Machine-learning estimates, not calculations

Within surrogate r2SCAN+rVV10, I4/mmm WSi$_2$(001)/Pm$\bar{3}$m LaPd$_3$(100) is found to have a W$_{sep}$ of 4.1 J/m^2. Within surrogate r2SCAN+rVV10, Pmmn Ag3Sn(001) on I41/amd LuPO4(110) (remark: this method failed a lab check: work of separation) is found to have a W$_{sep}$ of 0.43 J/m^2. Within surrogate r2SCAN+rVV10, P6$_3$/mcm Sc$_5$Ge$_3$(0001)/P$\bar{3}$m1 La$_2$O$_2$Se(0001) (remark: this method failed a lab check: work of separation) is found to have a W$_{sep}$ of 1.47 J/m^2. Cmce KO(111)/Fm$\bar{3}$m K$_2$Se(111) was studied in surrogate r2SCAN+rVV10, where its W$_{sep}$ equals 0.36 J/m^2.